| Compound | Symmetry | Functional | Static dielectric constant ε_0 |
|---|---|---|---|
| Al3CdCu2BSe8 | I-4 | ML-r2SCAN | 9.0 |